Estimates for ideal, clean interfaces

At the ML-r2SCAN+rVV10 level, monoclinic molybdenum dioxide (010)/cubic ScPd3(100) shows a work of separation of 2.5 J/m². According to ML-r2SCAN+rVV10, cubic LuMg(100)/body-centered cubic sodium(110) has a work of separation of 0.9 J/m². At the ML-r2SCAN+rVV10 level, CuAl2-structured ditantalum boride (101) with a zirconium(0001) overlayer (remark: this method has passed no lab check, and failed one on pairs that react) shows a work of separation of 4.5 J/m². According to ML-r2SCAN+rVV10, monoclinic niobium pentoxide (100)/α-NaFeO2-type potassium bismuth sulfide (10-14) has a work of separation of 0.5 J/m².